Estimates from a network trained on simulations for real and hypothetical materials.

When orthorhombic SnMoTeO6 [P21212] is calculated with ML-r2SCAN+rVV10 (remark: without LO-TO splitting), the maximum zone-center phonon frequency (no LO-TO splitting) is 922 cm^-1.
When the (010) monoclinic Ni15InSi8O32 surface [Cm] is calculated with an ML model of the study of adsorption in HSE06 (starting from r2SCAN's structures), the HSE06 adsorption energy of H2O is -1.18 eV.
When Ba2In4Sn3Ge [P-4m2] is calculated with ML-HSE06 hybrid DFT, the predicted Eg is 0.00 eV.
When trigonal Co2AlSi2(11-20) on monoclinic YNbO4(010) is calculated with ML-r2SCAN+rVV10 (remark: this method failed a lab check), the work of separation per unit area is 0.78 J m⁻².
We ran ML-r2SCAN meta-GGA on monoclinic Ca2Cu2S3 [C2/m] and found that its bulk elastic modulus is 64 GPa.
When the (210) cubic Ti3TaN surface [Pm-3m] is calculated with ML-RPBE, the hydrogen adsorption energy calculated with the RPBE functional is -1.00 eV.
When Mg2NiF6 [P42/mnm] is calculated with ML-HSE06 hybrid DFT, the high-frequency dielectric constant ε∞ is 2.08.
When amorphous NbSiHfOx (Nb:Si:Hf = 43:36:21) is calculated with ML-r2SCAN+rVV10 (remark: a learned potential made the glass), the density (d) is 4.36 g cm⁻³.
We ran ML-r2SCAN meta-GGA on the neutral point defect V_{Li} in chalcopyrite LiAlTe2 (Li-rich) and found that its E_f is 2.70 eV.
We ran ML-r2SCAN+U on tetragonal BaLaTi2O6 [P4/mmm] and found that its predicted Eg is 0.00 eV.
When rhombohedral Cu4SnTe4 [R3m] is calculated with ML-r2SCAN+rVV10, the ħω_p is 2.32 eV.
When the neutral point defect V_{Ba} in tetragonal Ba3YMg4 [P4/mmm] (Ba-rich) is calculated with ML-r2SCAN meta-GGA, the E_f is 1.33 eV.